- CrIn₄Te₃ (No. 13): ML-r2SCAN+rVV10 (remark: without LO-TO splitting) top zone-centre optical mode 180 cm⁻¹
- K₂NdScCr₄O₁₆ (No. 172): ML-HSE06 (remark: without LO-TO splitting) top zone-centre optical mode 1046 cm⁻¹
- MgRuO4 (P21/c): ML-r2SCAN (remark: without LO-TO splitting) top zone-centre optical mode 778 cm⁻¹
- Ca₃V₅Zn₆F₂₈ (No. 65): ML-r2SCAN+U (remark: without LO-TO splitting) top zone-centre optical mode 521 cm⁻¹
- Pb₂PdMoO₆ (No. 11): ML-r2SCAN+rVV10 (remark: without LO-TO splitting) top zone-centre optical mode 865 cm⁻¹
- LiY₂CuSe₄ (No. 160): ML-r2SCAN (remark: without LO-TO splitting) top zone-centre optical mode 308 cm⁻¹
- MgSO₄ (No. 7): ML-r2SCAN (remark: without LO-TO splitting) top zone-centre optical mode 1241 cm⁻¹
- MnGaCa₄S₈ (No. 216): ML-r2SCAN (remark: without LO-TO splitting) top zone-centre optical mode 356 cm⁻¹
- K₃Ca₄AgBi₄S₈O₁₂ (No. 4): ML-r2SCAN (remark: without LO-TO splitting) top zone-centre optical mode 832 cm⁻¹
- Na₆Sr₃(BiO₃)₄ (No. 161): ML-r2SCAN (remark: without LO-TO splitting) top zone-centre optical mode 631 cm⁻¹
- K2Na2NpO4 (C2/m): ML-r2SCAN (remark: without LO-TO splitting) top zone-centre optical mode 535 cm⁻¹
- NiCrTiS₄ (No. 74): ML-r2SCAN (remark: without LO-TO splitting) top zone-centre optical mode 390 cm⁻¹
- Rb₃Sr₂US₆ (No. 12): ML-r2SCAN+rVV10 (remark: without LO-TO splitting) top zone-centre optical mode 288 cm⁻¹
- EuZnSeF (No. 129): ML-r2SCAN (remark: without LO-TO splitting) top zone-centre optical mode 277 cm⁻¹
- LaCuO₂ (No. 156): ML-r2SCAN (remark: without LO-TO splitting) top zone-centre optical mode 587 cm⁻¹
- Ba₅NaBiF₁₅ (No. 2): ML-PBEsol+U (remark: without LO-TO splitting) top zone-centre optical mode 426 cm⁻¹
- NaAl4SnBTe2S7 (P21/c): ML-HSE06+D3 (remark: without LO-TO splitting) top zone-centre optical mode 753 cm⁻¹
- CaF₂ (No. 225): ML-r2SCAN (remark: without LO-TO splitting) top zone-centre optical mode 329 cm⁻¹
- SrSn(BO₃)₂ (No. 148): ML-r2SCANh (remark: without LO-TO splitting) top zone-centre optical mode 1256 cm⁻¹
- ScNiP (No. 194): ML-r2SCAN (remark: without LO-TO splitting) top zone-centre optical mode 386 cm⁻¹
- La₂TeO₆ (No. 1): ML-HSE06 (remark: without LO-TO splitting) top zone-centre optical mode 738 cm⁻¹
- C₁₂H₁₂Ho₂N₂O₁₆ (No. 2): ML-r2SCAN+rVV10 (remark: without LO-TO splitting) top zone-centre optical mode 3674 cm⁻¹
- SrNiAs₂O₇ (No. 14): ML-r2SCAN+U (remark: without LO-TO splitting) top zone-centre optical mode 931 cm⁻¹
- K₂MgH₄ (No. 62): ML-r2SCAN (remark: without LO-TO splitting) top zone-centre optical mode 1408 cm⁻¹
- Ga2Li2As2O9 (Pbam): ML-r2SCAN (remark: without LO-TO splitting) top zone-centre optical mode 943 cm⁻¹
- Lu₂Se₂S (No. 70): ML-r2SCAN (remark: without LO-TO splitting) top zone-centre optical mode 282 cm⁻¹
- CaBi₂O₄ (No. 15): ML-r2SCAN0 (remark: without LO-TO splitting) top zone-centre optical mode 645 cm⁻¹
- C₁₃H₁₉NO₂ (No. 2): ML-r2SCAN+rVV10 (remark: without LO-TO splitting) top zone-centre optical mode 3191 cm⁻¹
- Ba₂CdO₃ (No. 2): ML-r2SCAN (remark: without LO-TO splitting) top zone-centre optical mode 513 cm⁻¹
- KCa₂Nb₃O₁₀ (No. 11): ML-PBEsol+U (remark: without LO-TO splitting) top zone-centre optical mode 911 cm⁻¹
- Nb₂CuRePdW (No. 129): ML-r2SCAN (remark: without LO-TO splitting) top zone-centre optical mode 264 cm⁻¹
- Ag₂InBO₄ (No. 82): ML-r2SCAN (remark: without LO-TO splitting) top zone-centre optical mode 903 cm⁻¹